Formula; Symmetry; Case; Functional; Remark; Result
Al2 Cl6 Tc1; Fm-3m; -; ML-hybrid DFT (HSE06); -; predicted electronic band gap 2.06 eV
Ge1 V1; Cmcm; neutral vanadium vacancy, V-rich growth conditions; ML-DFT (r2SCAN); -; E_f 1.42 eV
ZrO2(100) (P4_2/nmc)/FePd(001) (P4/mmm), lattice match 2; -; -; ML-r²SCAN+rVV10; this method failed a lab check; interface separation energy 2.07 J m-2
a-Au0.59B0.23Zr0.18; -; -; ML-DFT (r2SCAN); a learned potential made the glass; dens. 13.29 g cm⁻³
Ag1 Cr1 Hf1 S4; Imma; -; ML-hybrid DFT (HSE06); -; predicted electronic band gap 1.63 eV
Bi1 Ga1 Se3; R3m; -; ML-G0W0 with spin-orbit coupling; -; predicted electronic band gap 0.92 eV
melt-quenched amorphous Si0.42La0.3Ti0.28O1.85; -; -; ML-r²SCAN+rVV10; a learned potential made the glass; dens. 4.15 g cm⁻³
monolayer PdSe2/NbS2 interface; -; -; ML-r²SCAN+rVV10; -; unrelaxed interfacial cleavage energy 0.33 J m-2
junction between BaSnO3 and LaScO3, (001) orientation, at the in-plane lattice constant of SrTiO3; -; -; an ML model of a dielectric-dependent hybrid + spin-orbit coupling; this method failed a lab check; valence band offset Ev(BaSnO3) − Ev(LaScO3) -0.78 eV
Cu3NbS4 (copper niobium sulfide); P-43m; Mg atom occupying a Cu lattice site; ML-hybrid DFT (HSE06); further charges may be stable; trap level Et − Ev (1+/0) 1.82 eV
junction between SrTi0.5Zr0.5O3 and BaSnO3, (001) orientation, at the in-plane lattice constant of SrTiO3; -; -; an ML model of a dielectric-dependent hybrid + spin-orbit coupling; this method failed a lab check; conduction band offset Ec(BaSnO3) − Ec(SrZr0.5Ti0.5O3) -1.41 eV
C12H10Hf2NiO4; C2/c; -; ML-r²SCAN+rVV10; -; electron band mass 5.2 m_e
CaGeO3; P-1; (001) surface, from the bulk band edges; ML-DFT (r2SCAN); -; ionization potential (IP) 6.56 eV
Ag4 Fe1 Ge2 S7; C2; -; ML-hybrid DFT (HSE06); -; optical permittivity ε_opt 6.25
B2 Co1 Ge2 In3 Ni5; Amm2; -; ML-DFT (r2SCAN); -; formation energy from the elements -0.17 eV per atom
Sr2MnHfO6; Fm-3m; -; ML-hybrid DFT (HSE06); -; predicted electronic band gap 3.54 eV
SrO(100) (Fm-3m)/La2O3(0001) (P-3m1) stack, lattice match 2; -; -; ML-r²SCAN+rVV10 with HSE06 band edges; -; valence band offset Ev(SrO) − Ev(La2O3) 0.41 eV
NbP(001) (I4_1md) on a NaCl(100) (Fm-3m) substrate; -; -; ML-r²SCAN+rVV10 with HSE06 band edges; this method failed a lab check; n-type SBH 1.08 eV
LiZnPS4 (lithium zinc thiophosphate); I-4; -; ML-DFT (r2SCAN); -; effective hole mass 1.32 m_e
Ca2 Cl7 Ru2; Fd-3m; Ca and Ru on each other's sites, charge: 0; ML-DFT (r2SCAN); -; E_f (close antisite pair) 2.11 eV
(20-21) Ir1 Pd1 Y1 surface; P-62m; -; ML-DFT (r2SCAN); -; r2SCAN-calculated oxygen adsorption energy ΔE_O -1.53 eV
(111) Au1 Cd1 In1 surface; Pmmm; -; ML-DFT (r2SCAN); -; E_vac − EF 4.09 eV
Lu5 Nb1 O13 Sr3; P2_1/c; -; ML-r²SCAN, quasi-harmonic to first order; -; αV/3 at room temperature (r2SCAN) 8.3 ppm/°C
monolayer MoSSe (S side down)/Mo(110) interface; -; -; ML-r²SCAN+rVV10 with HSE06 band edges; this method failed a lab check; n-type SBH 0.65 eV